Estimated by a model fitted to DFT

Q: What does ML-estimated r2SCAN+rVV10 give for Fm-3m Ag(100) on Ima2 Sr2In2O5(100) (remark: this method failed a lab check: work of separation)?
A: The interface separation energy is 1.39 J m-2.

Q: What does ML-estimated r2SCAN+rVV10 give for Fm-3m Al(110) on C2/m Ni3Sn4(20-1)?
A: The interface separation energy is 2.28 J m-2.

Task: estimate the ML-estimated r2SCAN+rVV10 result for cubic CuBr(111)A/cubic GaAs(111)B.
Answer: interface separation energy 1.33 J m-2

Q: What does ML-estimated r2SCAN+rVV10 give for L12 NbRh₃(100)/rhombohedral As(0001)?
A: The interface separation energy is 2.57 J m-2.

Q: What does ML-estimated r2SCAN+rVV10 give for hexagonal TaSi₂(10-10)/cubic NaCl(110) (remark: this method failed a lab check: work of separation)?
A: The interface separation energy is 0.85 J m-2.

Q: What does ML-estimated r2SCAN+rVV10 give for V(110) on top of NbC(110) (rock salt structure) (remark: this method has passed no lab check, and failed one on pairs that react)?
A: The work of interfacial separation per unit area is 5.3 J m-2.

Task: estimate the ML-estimated r2SCAN+rVV10 result for P63mc GaN(10-10) on P-3m1 Mg3Sb2(10-11).
Answer: interface separation energy 1.38 J m-2

Task: estimate the ML-estimated r2SCAN+rVV10 result for orthorhombic CaBr₂(100)/hexagonal MoS₂(0001).
Answer: interface separation energy 0.16 J m-2

Q: What does ML-estimated r2SCAN+rVV10 give for P-3m1 Ni2In3(01-11) on P63/mmc La(0001)?
A: The interface separation energy is 2.37 J m-2.

Task: estimate the ML-estimated r2SCAN+rVV10 result for trigonal Ni₂In₃(10-10)/α-BaCu₂Se₂(100) (remark: this method failed a lab check: work of separation).
Answer: interface separation energy 2.01 J m-2

Q: What does ML-estimated r2SCAN+rVV10 give for trigonal Ag₂F(01-11)/tetragonal CdGeAs₂(101) (remark: this method failed a lab check: work of separation)?
A: The interface separation energy is 0.81 J m-2.

Q: What does ML-estimated r2SCAN+rVV10 give for B2 PrCd(111)/cubic YMg(110)?
A: The interface separation energy is 1.78 J m-2.

Task: estimate the ML-estimated r2SCAN+rVV10 result for inverse perovskite Ti₃InN(110)/cubic CoSi(100).
Answer: interface separation energy 4.1 J m-2

Q: What does ML-estimated r2SCAN+rVV10 give for rhombohedral Bi(0001)/cubic TaN(100)?
A: The interface separation energy is 0.82 J m-2.

Task: estimate the ML-estimated r2SCAN+rVV10 result for WC-type ZrTe(10-10)/orthorhombic Ag₃Sn(001).
Answer: interface separation energy 0.65 J m-2

Q: What does ML-estimated r2SCAN+rVV10 give for TaN(10-11) (P-62m)/hexagonal NbAu₂(10-11)?
A: The interface separation energy is 3.12 J m-2.

Task: estimate the ML-estimated r2SCAN+rVV10 result for CuPd(110) on B-ended MgB2(0001) (aluminium diboride structure) (remark: this method has passed no lab check, and failed one on pairs that react).
Answer: work of interfacial separation per unit area 4.08 J m-2

Task: estimate the ML-estimated r2SCAN+rVV10 result for R-3c Al2O3(0001) on P63/mmc Zr2N2S(0001).
Answer: interface separation energy 1.28 J m-2

Q: What does ML-estimated r2SCAN+rVV10 give for L12 VRh₃(100)/tetragonal Ga₂AsP(100) [zincblende (110)] (remark: this method failed a lab check: work of separation)?
A: The interface separation energy is 3.22 J m-2.

Q: What does ML-estimated r2SCAN+rVV10 give for P63/mcm Nb5N6(0001) on Fm-3m Th(111)?
A: The interface separation energy is 2.65 J m-2.

Q: What does ML-estimated r2SCAN+rVV10 give for tetragonal SnO₂(110)/cubic Tl₂PtCl₆(110)?
A: The interface separation energy is 0.47 J m-2.

Task: estimate the ML-estimated r2SCAN+rVV10 result for body-centered cubic Na(100)/rhombohedral Ga₂O₃(0001) (remark: this method failed a lab check: work of separation).
Answer: interface separation energy 1.55 J m-2

Task: estimate the ML-estimated r2SCAN+rVV10 result for hexagonal NbSe₂(0001)/orthorhombic Pb₃O₄(110) (remark: this method failed a lab check: work of separation).
Answer: interface separation energy 0.36 J m-2

Task: estimate the ML-estimated r2SCAN+rVV10 result for Ca(111) on top of Sc-terminated ScB₂(11−21) (aluminium diboride structure) (remark: this method has passed no lab check, and failed one on pairs that react).
Answer: work of interfacial separation per unit area 1.36 J m-2